Estimates, from a fitted model

For each compound: ML-estimated volume per atom V₀ [Å³]; ML-estimated melting point [K]
MnH₆C₉O₃: 11.3 610
BaAl₉Bi₃O₁₉: 12.5 1645
CoP4H6Cl2O3: 14.3 483
Cl2F4SiZn: 16.6 515
monoclinic GdH₄Mo₂ClO₈ [P2₁/c, monoclinic]: 12.9 1029
S₀.₄Te₀.₆Cu₂: 17.0 1242
DyH₂BrO₂: 12.9 1010
Ba₂Nd₄GeSe₂S₈: 25 1619
Er₂Co₂₁O₆: 11.5 1550
YP6H5O8 [P-1]: 13.7 622
Rb₆Nb₂Mo₅O₂₃: 17.4 1136
CeTe₂H₆NF₅: 13.1 613
Sr(FeC)₂: 14.2 1613
K₃.₇Li₀.₃HgP₂: 34 925
monoclinic K₂Se₅Ti₂ [C2/m, monoclinic]: 27 1118
Ti5MnSb2 [I4/mcm]: 17.8 1802
Pd₁₅Al₄: 14.4 1629
K₃GaAs₂: 32 971
Pr0.49Sm0.0525La0.1575Ca0.3CoO3: 10.9 1792
KHf₂PdF₁₁: 15.4 1044
RbH₅O₃: 10.3 490
Mg₂CuBr₀.₀₂O₂Cl₁.₉₈: 14.6 1286
YbI₃O₁₂: 14.8 814
Ba₃Bi₂TeS₉: 28 1125